In place of calculations or measurements, all entries below give a machine-learned model's estimate of what the named method would yield. Some random noise has been added.

Note on Se_O-Ni_i in tetragonal SrTiO3 (I4/mcm): binding energy E_b (neutral defects, energy cost of separating the pair) with ML-predicted HSE06 is 0.16 eV.
Question: For the interface between ruthenium aluminide (110) and B-ended zirconium diboride (0001) containing a sheet density of 1.2e15 sulfur atoms per cm² (remark: not checked against measurements), what is the relaxed separation energy per unit area in ML-predicted r2SCAN? Answer: 0.5 J/m^2.
Result for boron on the Si sublattice at the interface that SiGe(001) forms with calcium (remark: an idealized interface), ML-predicted r2SCAN level, segregation energy per dopant atom: about -0.3 eV.
ML-predicted r2SCAN predicts the work of separation after relaxation for the aluminum(001)/β-gallia-structured gallium oxide (010) junction incorporating fluorine at a dose of 4.4e14 cm^-2 (remark: not checked against measurements) to be 1.98 J/m^2.
Density functional theory with ML-predicted HSE06 puts the binding energy (positive if they attract) (between neutral defects) for a magnesium substitutional on silicon neighboring a hafnium interstitial defect (Mg$_\text{Si}$–Hf$_\text{i}$) in zinc-blende SiGe (F-43m, ordered arrangement of the alloy atoms) at 2.0 eV.
With ML-predicted HSE06, the defect-defect binding energy for the first-neighbour pair formed by an extra manganese atom on the monolayer and one palladium atom adsorbed on the sheet in molybdenum diselenide monolayer (remark: all defects neutral) is 1.20 eV.
The ML-predicted HSE06 data give the Eb for neutral defects (positive if bound) for the Al(Ge)–Feᵢ pair in germanium as about 0.9 eV.
We report the ML-predicted r2SCAN relaxed adhesion energy (work per area to split the interface, minimized over which surface keeps the impurity) for the indium(101)/yttrium fluoride (111) boundary decorated with boron at 8.4 atoms per nm² (remark: not checked against measurements) as 0.27 J/m^2.
In the case of the cobalt aluminide (110)-on-molybdenum diboride (10-14) interface carrying chlorine at 0.83 monolayer coverage (remark: this method has passed no lab check, and failed one on pairs that react), the relaxed work of separation (impurity left on the energetically preferred surface) from ML-predicted r²SCAN+rVV10 is 2.44 J/m^2.
Our ML-predicted HSE06 estimate of the binding energy (positive if they attract) (between neutral defects) for a defect pair of a Na interstitial and a Bi-on-S substitution in zinc-blende ZnS is 2.70 eV.
We consider the V(Zn)-C(S) associate in zincblende ZnS, for which the ML-predicted HSE06 Eb (neutral defects, > 0 is attractive) is 1.89 eV.
With exchange and correlation described by ML-predicted HSE06, the pair binding energy (neutral pair from neutral constituents, isolated defects minus complex) for the complex formed by a Se substitutional on Si and the Mn interstitial in zincblende SiGe (an ordered alloy) is 0.2 eV.
The best-site segregation energy (interface minus semiconductor interior) obtained with ML-predicted r2SCAN for a single sulfur interstitial where YPb2 meets SiGe(110) (remark: an idealized interface) is about -3.5 eV.
Entry for yttrium orthovanadate (100) covered first with a sheet density of 1.0e15 chlorine atoms per cm² and then with ruthenium(0001) (remark: this method failed a lab check: a work of adhesion's change between two substrates): ML-predicted r²SCAN+rVV10 work of adhesion (energy per area to part the interface into relaxed surfaces, leaving the impurity where the energy is lower) = 0.5 J/m^2.
